These calculated values have been blurred a little, so none is exact

Compound	Symmetry	Case	Functional	Remark	Result
ferroelectric orthorhombic HfO2	-	Y on Hf's site next to interstitial H	approximate HSE06	-	CBM-referenced depth of ε(0/-2) 1.95 eV
bixbyite In2O3	Ia-3	Mg on In's site next to Ti on In's site	approximate HSE06	the host may rearrange around Mg_In–Ti_In(+2); the host may rearrange around Mg_In(+1)	fixed-charge binding energy (q = +2) -0.11 eV
c-Si	-	Zn_Si-Cr_i complex	approximate HSE06	-	binding energy (positive if they attract) (Zn_Si(-1) + Cr_i(+1) → Zn_Si–Cr_i(0)) 1.17 eV
wurtzite GaN	-	Al on Ga's site next to C on Ga's site	approximate HSE06	-	complex binding energy, Al_Ga(0) + C_Ga(+2) → Al_Ga–C_Ga(+2) 0.11 eV